Estimates, from a fitted model

# ML-estimated forbidden gap [electron volts]; ML-estimated volume per atom V₀ [Å^3]; ML-estimated Debye temperature [K]; ML-estimated elastic modulus E [GPa]; ML-estimated total thermal conductivity [W/(cm K)]
CuNbRb2O4: 3.12 19.71 229 38.4 0.0112
NdRbF4: 10.00 16.76 285 62 0.0226
Cu2Fe2Ca3S2O5: 1.20 13.69 401 119 0.0410
SrBaGeS4: 3.42 26.3 233 44.5 0.0103
InSe8V4 (space group F-43m): 0.18 20.6 264 85 0.0182
Ge0.9Si0.1O2: 5.14 12.76 415 90 0.080
LiNbY0.0057Gd0.0019O3 (space group R3c): 3.90 10.61 528 159 0.0442
MgEu2Si2S6O: 2.51 22.1 297 65 0.0147